These calculated values have been blurred a little, so none is exact.

For a system consisting of N on a lattice site (N(C)) in cubic diamond (carbon), the approximate HSE06 transition level below conduction band (+1/0) is about 2.30 eV.
Checked the approximate r2SCAN lowest energy found relative to the nearest pair (charge -1, 5.68 Å apart) for the In–vacancy pair (In(Ge)–Vac(Ge)) in diamond-cubic germanium (Fd-3m, cubic) and got 1.18 eV.
Evaluating the segregation energy (from the interior of Al0.5Ga0.5As) for S in place of As at the interface of Al0.5Ga0.5As on GaAs(001) (1.56×10¹⁴ per cm²) with approximate HSE06 gives about 0.07 eV.
For the segregation energy (from the interior of Al0.25Ga0.75As) of beryllium substituted for aluminum or gallium at the interface between Al0.25Ga0.75As and the GaAs(001) substrate (areal density 1.56 × 10¹⁴ cm⁻²), approximate HSE06 yields -0.05 eV.
For La in Ag at 500 K, the approximate r2SCAN segregation energy at the deepest site is about -1.2 eV.
Note on Be in place of Al or In at the interface of In0.5Al0.5As on InP(001) (1.43×10¹⁴ per cm²): segregation energy (from the interior of InP) with approximate r2SCAN is -0.12 eV.
Density functional theory with approximate r²SCAN (Ansatz, unrelaxed) puts the segregation energy from the bulk for B substituting for Si in plane 3 (site 1, 4 Si neighbors) at the a-Ti0.33Si0.67/Si interface, sample 3 at -0.2 eV.
